Surrogate-model predictions

crystal  space group  case  method  fixed-charge binding energy (q = +7) [eV]
monoclinic HfO2  P21/c  complex of As at an O site and W substituting for Hf  estimated HSE06  -1.49